Cs5Pt6Au9 (Pmm2), (110) surface by ML-r2SCAN => adsorption energy of H2O by r2SCAN -0.7 eV
Zr₁₀Al₉C₁₆ (P6₃/mmc), (30-31) surface plane by ML-r2SCAN => adsorption energy of O by r2SCAN -2.1 eV
Au₄Zn₃Si (I4/mmm), (105) surface plane by an ML model of the study of adsorption in HSE06+D4 (starting from r2SCAN's structures) => adsorption energy of CO by HSE06+D4 -0.5 eV
SrCa2Pt (Cmcm), (010) surface by ML-r2SCAN => adsorption energy of H by r2SCAN -0.6 eV
Ho₅S₄ (R-3m), (01-15) surface plane by an ML model of the study of adsorption in HSE06 (starting from r2SCAN's structures) => adsorption energy of CO by HSE06 -3.1 eV
Y2Zr3Cr8B10 (Fmmm), (001) surface by ML-RPBE => adsorption energy of H by RPBE -1.0 eV
NbPd12Al3 (P4/mmm), (110) surface by an ML model of the study of adsorption in HSE06+D4 (starting from r2SCAN's structures) => adsorption energy of F by HSE06+D4 -1.3 eV
Cu₂Sn₂O₅ (Pc), (100) surface plane by an ML model of the study of adsorption in HSE06+D4 (starting from r2SCAN's structures) => adsorption energy of F by HSE06+D4 0.3 eV
L12 UIr₃, (221) surface plane by ML-r2SCAN => adsorption energy of NH3 by r2SCAN -1.0 eV
SrMoAs2 (I-42d), (110) surface by an ML model of the study of adsorption in HSE06 (starting from r2SCAN+rVV10's structures) => adsorption energy of CH3 by HSE06 0.6 eV
V3Fe2Pd2Se12 (P-3m1), (01-11) surface by an ML model of the study of adsorption in HSE06+D4 (starting from r2SCAN's structures) => adsorption energy of F by HSE06+D4 0.0 eV
Ag₃PSe₄ (Pmn2₁), (010) surface plane by an ML model of the study of adsorption in HSE06 (starting from r2SCAN+rVV10's structures) => adsorption energy of S by HSE06 1.0 eV